Wherever a method is named below, the value is a machine-learned estimate of what it would give, not a calculation or measurement. Some random noise has been added.

The interfacial work of separation (both surfaces relaxed, impurity retained by the one that binds it more strongly) that ML-estimated DFT (r2SCAN) assigns to La-terminated La₂SiO₅ (010) (X1 oxyorthosilicate structure) coated with TiN (001), with Al at a dose of 7.3e14 cm^-2 at the boundary (remark: not checked against measurements) is 1.0 J/m².
ML-estimated hybrid DFT (HSE06) puts the pairing energy for neutral defects (positive means attraction) for P on Y's site next to interstitial Co in cubic Y2O3 (Ia-3) at 3.26 eV.
Question: For one C atom in an interstitial position held at a dopant-vacancy complex of composition TeV in Ge, what is the capture energy (drop in energy on adding one neutral interstitial to the neutral cluster) in ML-estimated hybrid DFT (HSE06)? Answer: 3.7 eV.
The table lists the ML-estimated hybrid DFT (HSE06) binding energy Eb for neutral pair from neutral constituents (energy released on pairing) for zirconium at an interstitial site complexed with a manganese substitutional in Si as 2.2 eV.
What does ML-estimated DFT (r2SCAN) give for the segregation energy (final minus initial energy as the dopant leaves the semiconductor interior for the best interface site) of one vanadium atom in an interstitial position at the Ru₂Si/SiGe (110) interface (remark: an idealized interface)? -2.60 eV.
Question: For a complex of nitrogen at the silicon position and manganese at the germanium position in zinc-blende Si0.5Ge0.5 (F-43m, ordered alloy phase), what is the E_bind for neutral pair from neutral constituents (energy cost of separating the pair) in ML-estimated hybrid DFT (HSE06)? Answer: 2.2 eV.
Entry for CuAu (101) deposited over B at a dose of 1.1e15 cm^-2 on ZnF₂ (110) (rutile structure) (remark: this method failed a lab check: a work of adhesion's change between two substrates): ML-estimated r2SCAN+rVV10 relaxed work of separation = about 0.8 J/m².
For the La-S pair (La_Ge–S_Ge) in zincblende Si0.5Ge0.5 (No. 216, modeled as an ordered alloy), the ML-estimated hybrid DFT (HSE06) association energy (energy released on pairing) for neutral defects is 1.83 eV.
Note on the complex formed by Pd at an interstitial site and a substitutional Li impurity at the Ga site in GaN: binding energy (positive if they attract) (between neutral defects) with ML-estimated hybrid DFT (HSE06) is 4.7 eV.
[ML-estimated hybrid DFT (HSE06)] The complex binding energy (energy cost of separating the pair) for neutral defects for Si incorporated on the Te sublattice neighboring Ru incorporated on the Cd sublattice in cubic cadmium telluride is 1.92 eV.
If you need the interstitial-to-cluster binding energy for a dopant-vacancy complex of composition Bi4V in α-germanium with the Ti_i defect attached (remark: all defects neutral), ML-estimated hybrid DFT (HSE06) gives 0.9 eV.
The ML-estimated hybrid DFT (HSE06) number for the overall cluster binding energy (all species neutral, positive when more stable than the fully separated parts) of a single C2N2V defect in Ge is 3.9 eV.
